crystal; space group; functional; static dielectric constant ε_0
Be2Cu2HgO6; P1; ML-HSE06; 10.0
MnFe2WO8; Cmmm; ML-r2SCAN+U and HSE06; 47.9
Cs2F6PbSr; Fm-3m; ML-r2SCANh; 12.5
MgP2Si7; Pbam; ML-HSE06; 12.0
F5MnRb2; P4/mmm; ML-r2SCAN+U and HSE06; 5.73
Na2O11Ta4; R-3c; ML-r2SCANh; 51.2
RuSe2; Pa-3; ML-r2SCAN; 21.0
SnH5C2PO3; Cc; ML-r2SCAN and r2SCAN+rVV10; 5.39
GeK2S4Zn; C2/m; ML-r2SCAN and r2SCAN+rVV10; 8.0
InKNaO4Sc; P21/m; ML-r2SCAN; 12.8
Ga4GeO15Sr3Y4; Pm; ML-r2SCAN and PBEsol; 20.2
C4H5N3O5; P-1; ML-r2SCAN; 4.39
Bi3Br4O16Pr; Aem2; ML-r2SCAN and r2SCAN+rVV10; 19.8
BaGaS4Y; P21/m; ML-r2SCAN and r2SCAN+rVV10; 14.3
BeK4Mg3O12Te2; C2/m; ML-r2SCAN; 8.5
Li2SeCl6; R-3; ML-r2SCAN and r2SCAN+rVV10; 9.2